Estimates, from a fitted model

Figure 3. Structure of ZrLi0.05Cl0.95O0.43, whose ML-estimated elastic constant c13 is 17 GPa.